Surrogate-model predictions

We ran ML-predicted r2SCAN+rVV10 on La2SiO5(10-1) covered by Ti5Te4(100) (remark: this method failed a lab check: work of separation) and found that its ideal work of separation (W_sep) is 0.6 J m⁻².
When BaCO3(001) covered by CoSi(111) is calculated with ML-predicted r2SCAN+rVV10 (remark: this method failed a lab check: work of separation), the ideal work of separation (W_sep) is 0.6 J m⁻².
When Y-terminated YB2(0001) (aluminium diboride structure) with a Ca(111) overlayer is calculated with ML-predicted r2SCAN+rVV10 (remark: this method has passed no lab check, and failed one on pairs that react), the separation work is 1.3 J m⁻².
We ran ML-predicted r2SCAN+rVV10 on Ni2Si(210) (Co2Si structure) with a Rh(001) overlayer (remark: this method has passed no lab check, and failed one on pairs that react) and found that its separation work is 4.6 J m⁻².
When Pb(110) covered by Ti(10-11) is calculated with ML-predicted r2SCAN+rVV10, the ideal work of separation (W_sep) is 2.3 J m⁻².
When AgIn5Se8(001) covered by CuBr(110) is calculated with ML-predicted r2SCAN+rVV10, the ideal work of separation (W_sep) is 0.2 J m⁻².
We ran ML-predicted r2SCAN+rVV10 on Nb4O5(201) covered by Mo(110) and found that its ideal work of separation (W_sep) is 3.1 J m⁻².
We ran ML-predicted r2SCAN+rVV10 on MgAl2O4(001) (spinel structure) with a TiN(001) overlayer (remark: this method failed a lab check: a work of adhesion's change between two substrates) and found that its separation work is 2.2 J m⁻².
We ran ML-predicted r2SCAN+rVV10 on Pt2Si(100) covered by Ho(0001) and found that its ideal work of separation (W_sep) is 4.1 J m⁻².
When R-3m CaUO4(01-12) on P-62m SrP(10-10) is calculated with ML-predicted r2SCAN+rVV10, the ideal work of separation (W_sep) is 1.7 J m⁻².
We ran ML-predicted r2SCAN+rVV10 on LaCd(110) covered by Zr3Te(110) and found that its ideal work of separation (W_sep) is 2.5 J m⁻².
We ran ML-predicted r2SCAN+rVV10 on Hf2Te(001) covered by Ta(100) and found that its ideal work of separation (W_sep) is 2.2 J m⁻².
We ran ML-predicted r2SCAN+rVV10 on KAlF4(001) covered by Bi12GeO20(100) and found that its ideal work of separation (W_sep) is 0.3 J m⁻².
When Rb2S(111) covered by Te4O9(0001) is calculated with ML-predicted r2SCAN+rVV10, the ideal work of separation (W_sep) is 0.6 J m⁻².
When Hf3AlN(001) covered by LaCu2(10-10) is calculated with ML-predicted r2SCAN+rVV10, the ideal work of separation (W_sep) is 3.3 J m⁻².
When NdBO3(101) covered by Sr2Ge(100) is calculated with ML-predicted r2SCAN+rVV10, the ideal work of separation (W_sep) is 1.2 J m⁻².
We ran ML-predicted r2SCAN+rVV10 on Cu2SnTe3(010) covered by Zr(0001) and found that its ideal work of separation (W_sep) is 2.3 J m⁻².
When NbGe2(0001) covered by MoC(11-20) is calculated with ML-predicted r2SCAN+rVV10, the ideal work of separation (W_sep) is 3.8 J m⁻².
When NdPdBi(110) covered by Pt(111) is calculated with ML-predicted r2SCAN+rVV10 (remark: this method failed a lab check: work of separation), the ideal work of separation (W_sep) is 3 J m⁻².
We ran ML-predicted r2SCAN+rVV10 on Th3N4(0001) covered by RuSb2(010) and found that its ideal work of separation (W_sep) is 1.1 J m⁻².
We ran ML-predicted r2SCAN+rVV10 on Pm-3m TmAu(111) on Fm-3m PaN(100) and found that its ideal work of separation (W_sep) is 2.1 J m⁻².
We ran ML-predicted r2SCAN+rVV10 on AlNbO4(001) covered by TiH2(101) (remark: this method failed a lab check: work of separation) and found that its ideal work of separation (W_sep) is 1.1 J m⁻².
We ran ML-predicted r2SCAN+rVV10 on MoSi2(001) covered by TaP(101) and found that its ideal work of separation (W_sep) is 2.9 J m⁻².
When cubic ZrO2(110) covered by Ta(110) is calculated with ML-predicted r2SCAN+rVV10 (remark: this method failed a lab check: work of separation), the ideal work of separation (W_sep) is 2.2 J m⁻².
When CaSO4(010) covered by Na2HgO2(001) is calculated with ML-predicted r2SCAN+rVV10, the ideal work of separation (W_sep) is 0.4 J m⁻².
We ran ML-predicted r2SCAN+rVV10 on fcc Co(111) covered by Ti3O(10-11) and found that its ideal work of separation (W_sep) is 4.1 J m⁻².
We ran ML-predicted r2SCAN+rVV10 on R3m KNO3(11-20) on R-3m KLaTe2(0001) and found that its ideal work of separation (W_sep) is 0.2 J m⁻².
When Fd-3m LaNi2(111) on Pn-3m Cu2O(111) is calculated with ML-predicted r2SCAN+rVV10 (remark: this method failed a lab check: work of separation), the ideal work of separation (W_sep) is 2.4 J m⁻².
We ran ML-predicted r2SCAN+rVV10 on YbHg(110) covered by Tl(10-11) and found that its ideal work of separation (W_sep) is 1.4 J m⁻².
We ran ML-predicted r2SCAN+rVV10 on Ni2Si(101) (Co2Si structure) with a Mo(110) overlayer (remark: this method has passed no lab check, and failed one on pairs that react) and found that its separation work is 4.6 J m⁻².
When Pna21 MgSiN2(100) on C2/c Nb2O5(001) is calculated with ML-predicted r2SCAN+rVV10, the ideal work of separation (W_sep) is 1.8 J m⁻².
We ran ML-predicted r2SCAN+rVV10 on Li2AgSb(110) covered by BeS(110) and found that its ideal work of separation (W_sep) is 0.5 J m⁻².